Compound & Symmetry & Theory & Mean interband ε2 from 800 to 2500 nm \\
\hline
YCrSi$_{4}$ & C2/m & ML-r2SCAN & 27.1 \\
Zr$_{8}$PtIn$_{2}$ & C2/m & ML-r2SCAN & 46.8 \\
Ca$_{3}$Mg$_{8}$ & C2/m & ML-r2SCAN & 45.0 \\
WRhC2 & Cmcm & ML-r2SCAN & 24.8 \\